Machine-learning estimates, not calculations

Task: estimate the surrogate r2SCAN result for F migration by the interstitial mechanism in AlAs (F-43m) (zinc-blende, charge +1).
Answer: rate-limiting migration barrier 1.42 eV